Estimates for ideal, clean interfaces

formula, method, work of separation [J m⁻²]
ScAl3(100) grown on Hf(10-11), ML-r²SCAN+rVV10, 3.74